Surrogate-model predictions

Calculations on an indium–lithium defect pair (In$_\text{Si}$–Li$_\text{i}$) in 4H-SiC with ML-predicted HSE yield an E$_{bind}$ (E$_F$ = E$_v$ + E$_g$/2, isolated defects minus complex) of 0.78 eV.

Calculations on a zinc–lithium defect pair (Zn$_\text{Hf}$–Li$_\text{i}$) in HfZrO$_4$ in Pc (atomically ordered alloy) with surrogate HSE (remark: shallow levels aren't counted) yield a donor ionization energy (+/0) of 4.65 eV.

Calculations on an arsenic–arsenic defect pair (As$_\text{Zr}$–As$_\text{Zr}$) in monoclinic ZrO$_2$ with estimated HSE yield an E$_{bind}$ (neutral pair from neutral constituents, isolated defects minus complex) of 1.25 eV.

With ML-predicted HSE, we obtain for a carbon–tellurium defect pair (C$_\text{O}$–Te$_\text{O}$) in monoclinic Ga$_2$O$_3$ (remark: shallow levels aren't counted) a (4+/2+) level relative to the valence band maximum of 1.93 eV.

Calculations on As migration by the vacancy mechanism in Si in Fd-3m (diamond-cubic, on Si's site, paired with a vacancy of Si, charge +1) with ML-predicted r²SCAN yield a migration barrier of 1.15 eV.

Calculations on a carbon–fluorine defect pair (C$_\text{Hf}$–F$_\text{i}$) in monoclinic HfO$_2$ with surrogate HSE yield an E$_{bind}$ (neutral pair from neutral constituents, isolated defects minus complex) of 1.22 eV.

Calculations on Ta on Al's site next to Zr on Al's site in alpha-Al2O3 in R-3c with estimated HSE yield an E$_{bind}$ (Ta$_\text{Al}^{0}$ + Zr$_\text{Al}^{0}$ ⇌ (Ta$_\text{Al}$–Zr$_\text{Al}$)$^{0}$, isolated defects minus complex) of 1.52 eV.

With ML-estimated HSE, we obtain for a chlorine–germanium defect pair (Cl$_\text{N}$–Ge$_\text{Al}$) in w-AlN (remark: shallow levels aren't counted) a (3+/+) level's depth below the conduction band minimum of 2.69 eV.